According to ML-r2SCAN meta-GGA, a neutral N vacancy in BeGa3N2Se2 (P1) (N-rich) has an E_f of 2.92 eV.
According to ML-r2SCAN meta-GGA, a neutral missing As atom in stillwellite-type strontium boroarsenate (As-rich) has an E_f of 8.10 eV.
At the ML-r2SCAN meta-GGA level, a neutral missing Co atom in BaCo2P2 (I4/mmm, #139) (Co-rich) shows an E_f of 1.32 eV.
According to ML-r2SCAN meta-GGA, a neutral O vacancy in K2IrO3 (C2/m) (O-rich) has an E_f of 3.21 eV.
At the ML-r2SCAN meta-GGA level, a neutral Au vacancy in YCo3Au9 (R32) (Au-rich) shows an E_f of 0.64 eV.
At the ML-r2SCANh level, a neutral missing Cl atom in NbI2Cl2 (Immm, #71) (Cl-rich) shows an E_f of 2.96 eV.
According to ML-r2SCAN meta-GGA, a neutral Ru vacancy in BaRuPt2 (C2/m) (Ru-rich) has an E_f of 0.33 eV.
At the ML-r2SCAN meta-GGA level, a neutral missing O atom in SrY12O19 (P6_3/mmc, #194) (O-rich) shows an E_f of 6.60 eV.
At the ML-r2SCAN meta-GGA level, a neutral missing N atom in CsScZr2N4 (R-3m, #166) (N-rich) shows an E_f of 3.14 eV.
According to ML-r2SCAN meta-GGA, a neutral missing Mg atom in Mg2BeN2 (P3_212, #153) (Mg-rich) has an E_f of 4.84 eV.
According to ML-r2SCAN meta-GGA, a neutral Hf vacancy in Hf3Ni2Si3 (Cmcm) (Hf-rich) has an E_f of 3.80 eV.
According to ML-r2SCAN meta-GGA, a neutral missing Zr atom in Zr3CrN4 (Pm-3m, #221) (Zr-rich) has an E_f of 3.36 eV.
According to ML-r2SCAN meta-GGA, a neutral missing Sn atom in Ce5Sn2Al (Pbam, #55) (Sn-rich) has an E_f of 3.12 eV.
At the ML-r2SCAN+rVV10 level, a neutral missing Ba atom in Ba11GaGe2Sb5 (P222_1, #17) (Ba-rich) shows an E_f of 2.23 eV.
At the ML-r2SCAN meta-GGA level, a neutral missing O atom in ScB3O6 (C2, #5) (O-rich) shows an E_f of 5.94 eV.
At the ML-r2SCAN meta-GGA level, a neutral missing N atom in Ta2VN5 (Pnma, #62) (N-rich) shows an E_f of 0.94 eV.
According to ML-r2SCAN meta-GGA, a neutral missing S atom in Ca2AuS (Cmcm, #63) (S-rich) has an E_f of 4.87 eV.
According to ML-r2SCAN meta-GGA, a neutral missing O atom in Mg2IrO4 (I4_1/acd, #142) (O-rich) has an E_f of 3.71 eV.
According to ML-r2SCAN meta-GGA, a neutral missing Cu atom in Ba2Cu2Se2S (C2/m, #12) (Cu-rich) has an E_f of -0.07 eV.
At the ML-r2SCAN meta-GGA level, a neutral missing Pd atom in BaPdSi (P2_1/c, #14) (Pd-rich) shows an E_f of 2.30 eV.
According to ML-r2SCAN meta-GGA, a neutral missing N atom in PbIn26N27 (F-43m, #216) (N-rich) has an E_f of -0.20 eV.
According to ML-r2SCAN meta-GGA, a neutral missing Ir atom in LaIrPt (Imma, #74) (Ir-rich) has an E_f of 1.73 eV.
At the ML-r2SCANh level, a neutral I vacancy in Mo2TeI2 (P-3m1) (I-rich) shows an E_f of 2.49 eV.
At the ML-r2SCAN meta-GGA level, a neutral missing Si atom in DyCoSi (P4/nmm, #129) (Si-rich) shows an E_f of 3.75 eV.
At the ML-r2SCAN meta-GGA level, a neutral missing Rh atom in Ti4Ag3Rh (P4/mmm, #123) (Rh-rich) shows an E_f of 2.95 eV.
At the ML-r2SCAN+rVV10 level, a neutral missing N atom in Pr2CoN3 (Immm, #71) (N-rich) shows an E_f of 0.35 eV.
At the ML-r2SCAN meta-GGA level, a neutral missing Ni atom in AlNi4Ge4Pt2 (P-3m1, #164) (Ni-rich) shows an E_f of 0.67 eV.
According to ML-r2SCAN+rVV10, a neutral O vacancy in SrLu2Zr3SeO9 (R-3m) (O-rich) has an E_f of 6.45 eV.
At the ML-r2SCAN meta-GGA level, a neutral missing F atom in Cs4PuTl2PbF12 (C2/c, #15) (F-rich) shows an E_f of 4.62 eV.
At the ML-r2SCAN meta-GGA level, a neutral missing Mn atom in CaMg3MnO5 (R3m, #160) (Mn-rich) shows an E_f of 2.35 eV.
At the ML-r2SCAN meta-GGA level, a neutral Se vacancy in K2Pd3Se4 (Pmma) (Se-rich) shows an E_f of 2.11 eV.
According to ML-DFT (PBEsol), a neutral missing O atom in GaTi36O18 (P3m1, #156) (O-rich) has an E_f of 4.93 eV.